Machine-learning estimates for possibly hypothetical materials (not simulated directly)

1. ZnGe(MoO4)3 (space group R3c, rhombohedral): ML-r2SCAN shifted to the HSE06 gap theoretical maximum power conversion efficiency of a 0.5 μm thick solar cell from direct absorption 0 %